Predictions of a model fitted to DFT for known or invented materials (not first-principles results).

When I41md TaP(001) on Cmcm YGe3(010) is calculated with ML-r²SCAN+rVV10 (remark: this method failed a lab check), the work of interfacial separation is 4.37 J/m².

When the junction between Cd0.625Zn0.375Se and Al0.8125In0.1875As on InP(001) is calculated with ML-HSE06+SOC (remark: this method failed a lab check), the valence band step from In0.1875Al0.8125As to Zn0.375Cd0.625Se is -0.54 eV.

We ran ML-RPBE on the (3 1 -1) face of Pd3AuB in C2/m and found that its H adsorption energy (RPBE) is -0.22 eV.

When the 1L-α-In2Se3 (tetrahedral indium down)/graphite interface is calculated with ML-r²SCAN+rVV10 with HSE06 band edges (remark: this method failed a lab check), the n-type SBH is 0.54 eV.

We ran ML-DFT (r2SCAN) on Zr6Co3Si5SnAu3 in P1 and found that its plasma energy is 1.42 eV.

When BiYO3 in R32 is calculated with ML-DFT (r2SCAN), the high-frequency dielectric constant is 4.59.

When Ca5Zn4Sn in P4/mmm is calculated with ML-DFT (r2SCAN), the formation enthalpy is -0.33 eV atom⁻¹.

When the (1 0 3) face of SrCo2P2N in I4/mmm is calculated with ML-DFT (r2SCAN), the workfunction is 3.71 eV.

We ran ML-r²SCAN+rVV10 with HSE06 band edges on Zr(0001) on LiYF4(101) (scheelite structure) and found that its n-type SBH is 3.09 eV.

We ran an ML model of a dielectric-dependent hybrid+SOC on the junction between Ag0.5K0.5TaO3 and LaSc0.25Ga0.75O3 on PbHf0.5Ti0.5O3(001) (remark: this method failed a lab check) and found that its conduction band step from K0.5Ag0.5TaO3 to LaGa0.75Sc0.25O3 is 2.54 eV.

When the Sc_As–As_Sc double antisite in Sc3AsSe6 in C2/m (charge: 0) is calculated with ML-r²SCAN+rVV10, the site-exchange energy for two neighboring atoms is -0.09 eV.

When La3Ti6AlC4O3 in R3m is calculated with ML-DFT (r2SCAN), the electron-phonon resistivity at 300 K is 48 μΩ·cm.

When ordered Al0.75In0.25GaS3 in R32 is calculated with ML-DFT (r2SCAN), the static k value is 10.1.

We ran ML-DFT (r2SCAN) on Ti4OS in P2/m and found that its electron-phonon resistivity at 300 K is 59 μΩ·cm.

When a neutral sulfur monovacancy (V_S) in ScGaS3 in Cmc21 (μ_S at the S-rich limit) is calculated with ML-HSE06+D3, the energy of formation is 2.91 eV.

We ran ML-r²SCAN+rVV10 on Mn3SnO7 in P-31m and found that its formation enthalpy is -1.93 eV atom⁻¹.